A fitted model's guesses for real and hypothetical materials:

Formula; Functional; Remark; Valence band offset ΔEv (positive if lower in the second layer) [eV]
ZnxMg1−xS (x = 0.25)/Si1−xGex (x = 0.6875) heterojunction on Si0.5Ge0.5(001); ML-HSE06 + spin-orbit coupling; this method failed a lab check; -2.3